Rough figures, taken from calculations and perturbed at random

Calculations on B on Si's site next to Hf on Si's site in β-Si3N4 with approximate HSE06 yield a neutral binding energy of 0.66 eV.
Calculations on the V_N-H_i complex in wurtzite AlN (space group P63mc) with approximate HSE06 yield a pair binding energy at total charge -2 of 0.78 eV.
Calculations on migration of interstitial Ge in BAs (space group F-43m) (zinc-blende, charge 0) with approximate r2SCAN yield a hopping barrier for long-range diffusion (in all three dimensions) of 1.55 eV.
Calculations on the nearest-neighbour configuration of the O monovacancy and the Al-on-Y substitution in bixbyite Y2O3 with approximate HSE06 yield a binding energy for all-neutral constituents of 0.43 eV.
With approximate HSE06, we obtain for the F-on-O substitution and a vacant Hf site on neighbouring sites in monoclinic HfO2 (remark: the host may rearrange around F_O–v_Hf(+2); a lower state of F_O–v_Hf(+2) may be missing; the host may rearrange around F_O–v_Hf(+1)) a +2/+1 thermodynamic level (from VBM) of 0.81 eV.
With approximate r2SCAN, we obtain for substitutional S on the O sublattice diffusing with a O vacancy, q = 0 in GeO2 (space group P42/mnm) (rutile) a migration barrier (in all three dimensions) of 3.36 eV.
Calculations on a complex of an aluminum atom occupying a lanthanum site and yttrium on the lanthanum site in hexagonal La2O3 with approximate HSE06 yield an energy released by the reaction Al_La(-1) + Y_La(0) → Al_La–Y_La(-1) of -0.23 eV.
With approximate HSE06, we obtain for N on O's site next to Zr on Al's site in alpha-Al2O3 a pair binding energy at total charge -2 of -0.47 eV.
With approximate HSE06, we obtain for a complex of Ag on the Si site and interstitial H in diamond cubic Si (space group Fd-3m) a binding energy at E_F = mid-gap of 1.35 eV.
Calculations on interstitial H and a single Ti vacancy on neighbouring sites in tetragonal SrTiO3 (space group I4/mcm) with approximate HSE06 (remark: sensitive to the host's soft mode; the perfect host can distort, which the reference lacks; the host may rearrange around v_Ti–H_i(+1)) yield a ε(+1/-3) above the valence band maximum of 1.42 eV.
Calculations on the Al_Ga-Li_Ga complex in wurtzite GaN (space group P63mc) with approximate HSE06 yield a position of the 0/-1 level above the VBM of 0.29 eV.
Calculations on substitutional N on the Ge site and N substituting for Ge side by side in diamond-cubic Ge with approximate HSE06 yield a binding energy (positive if they attract) (Fermi level at the conduction band's bottom) of 1.29 eV.
With approximate HSE06, we obtain for Be on Ga's site next to Ca on Ga's site in beta-Ga2O3 a binding energy (positive if they attract) (between neutral defects) of 1.38 eV.
Calculations on Sn(B) diffusing via V(B) [-2] in BN (space group F-43m) (zinc-blende) with approximate r2SCAN yield a hopping barrier for long-range diffusion (in all three dimensions) of 3.95 eV.
With approximate HSE06, we obtain for the Sc vacancy adjacent to the Mg_Sc substitutional defect in cubic Sc2O3 (remark: the host may rearrange around v_Sc(+1)) a binding energy (positive if they attract) (Mg_Sc(-1) + v_Sc(+1) → Mg_Sc–v_Sc(0)) of 0.66 eV.
Calculations on a vacancy of O next to interstitial H in wurtzite ZnO with approximate HSE06 (remark: the atom fills the vacancy) yield a position of the +3/+1 level above the VBM of 0.49 eV.